ML-r²SCAN+rVV10 gives amorphous Ga11Ti89 (remark: a learned potential made the glass) a density of 4.81 g/cm³.
ML-r²SCAN+rVV10 predicts that a-Mg18.6B16.5Si7.2O57.7 (remark: a learned potential made the glass) has a density of 2.57 g/cm³.
ML-r²SCAN+rVV10 predicts that amorphous Si69Ca22P9 oxide (remark: a learned potential made the glass) has a density of 2.49 g/cm³.
ML-r²SCAN+rVV10 gives a-Zn14.5Ga11.6In8.3Sn7.1O58.5 (remark: a learned potential made the glass) a density of 6.01 g/cm³.
ML-r²SCAN+rVV10 predicts that amorphous Ga97Ta3 oxynitride with 18% N (remark: a learned potential made the glass) has a density of 5.44 g/cm³.
ML-r2SCAN predicts that amorphous Fe75B6Si10Y9 (remark: a learned potential made the glass) has a density of 6.69 g/cm³.
ML-r²SCAN+rVV10 gives amorphous tin-germanium-tellurium (13 at.% Sn, 13 at.% Ge and 74 at.% Te) (remark: a learned potential made the glass) a density of 5.73 g/cm³.
ML-r²SCAN+rVV10 predicts that a-Ti26.5Nb4.5Ta1.3O67.6 (remark: a learned potential made the glass) has a density of 4.26 g/cm³.